Calculated results with some random noise added

compound; space group; case; theory; remark; result
HfO2; Pca21; nearest-neighbour configuration of the Ta-on-Hf substitution and interstitial H; approximate HSE06; -; binding energy (positive if they attract) (Fermi level at mid-gap) -0.46 eV
4H-SiC; -; S on C's site next to interstitial F; approximate HSE06; -; location of ε(+1/0) above the valence band edge 2.7 eV
alpha-Al2O3; R-3c; N replacing an O atom beside Cl replacing an O atom; approximate HSE06; "the host may rearrange around Cl_O–N_O(-2); at or just beyond a band edge in HSE06"; E(0/-2) − E_VBM 7.94 eV
diamond cubic Si; Fd-3m; complex of substitutional antimony on the silicon sublattice and the silicon vacancy; approximate HSE06; at or just beyond a band edge in HSE06; energy of the +2/+1 transition below the conduction band bottom 0.9 eV